Machine-learning estimates, not calculations

* HfO2 (Pca21), In_Hf-Si_Hf complex: ML-estimated HSE06 (remark: shallow levels aren't counted) transition level below conduction band (0/-1) 4.96 eV
* alpha-Al2O3, 1NN complex of In on the Al sublattice with substitutional Zr on the Al site: estimated HSE06 (remark: shallow levels aren't counted) transition level above valence band (+1/0) 6.01 eV